# Output of a DFT surrogate for possibly hypothetical materials

In0.4375Ga0.5625P/In0.4375Ga0.5625As0.75Sb0.25 on In0.1875Ga0.8125As(001)
functional: ML-HSE06+SOC
remark: this method failed a lab check
conduction band offset E_c(second layer) − E_c(first layer): -0.45 eV

Ba2S3 (#15), Ba-on-S antisite (Ba_S)
functional: ML-hybrid DFT (HSE06)
remark: further charges may be stable
(0/-1) thermodynamic transition level above the valence band edge: 2.28 eV

CaMg5N4 (01-11) (#164), from the bulk band edges
functional: ML-DFT (r2SCAN)
ionization energy: 3.19 eV

CuTi2O5 (Cmcm), (010) surface, from the bulk band edges
functional: ML-hybrid DFT (HSE06)
ionization energy: 7.95 eV

glassy 40SiO2·38.9HfO2·11.1Al2O3·10TiO2
functional: ML-r2SCAN+rVV10
remark: a learned potential made the glass
formation energy relative to the pure elements: -3.28 eV atom⁻¹

triclinic HfZrO4(001) [baddeleyite (001)] with a monoclinic As2Te3(001) overlayer
functional: ML-r2SCAN+rVV10
remark: this method failed a lab check
work of separation W_sep: 0.40 J/m2

Cd8Hg3ReTe12 (#1)
functional: ML-hybrid DFT (HSE06)
predicted band-gap energy: 0.77 eV

amorphous Al2O3–Re3Mn interface
functional: ML-DFT (r2SCAN)
remark: a learned potential made the glass; this method failed a lab check
EWF: 4.21 eV